Formula, Symmetry, Case, Functional, Remark, Result
amorphous Ge15In7Si25Se53, -, -, ML-r2SCAN meta-GGA, a learned potential made the glass, zero-frequency dielectric constant 12
Ca2Mg3Mo2W3 intermetallic, "P2/m, #10", -, ML-DFT (PBEsol), -, bulk modulus B0 68 GPa
Sr3PoO6, P21/c, (011) surface, ML-r²SCAN+U, -, E_vac − E_VBM 4.2 eV
amorphous Hf73Bi13Zr8Ni6 oxide, -, -, ML-r²SCAN+rVV10, a learned potential made the glass, density 9.0 g/cm^3
tetragonal Mo2B(001) on tetragonal ZnSnSb2(100), -, -, ML-r²SCAN+rVV10 with HSE06 band edges, this method failed a lab check, n-type SBH 0.4 eV
"amorphous SiAlZrOxNy (Si:Al:Zr = 63:23:14, O:N = 56:44)", -, -, ML-r²SCAN+rVV10, a learned potential made the glass, density 3.3 g/cm^3
UVMoPbO9, "P1, #1", -, ML-r2SCAN meta-GGA, -, hole effective mass mp* 4 m_e
SmAl2NiGe3W9, "R3m, #160", -, ML-r2SCAN meta-GGA, -, ρ(300 K) 63 μΩ-cm